Surrogate-model predictions

TaN (11-20) [P-62m]/InAs (100) [F-43m] interface by ML-predicted r2SCAN+rVV10 (remark: this method failed a lab check: work of separation) → work of separation 0.8 J/m²
WC (10-10) [P-6m2]/PaAs2 (001) [P4/nmm] interface by ML-predicted r2SCAN+rVV10 → work of separation 2.5 J/m²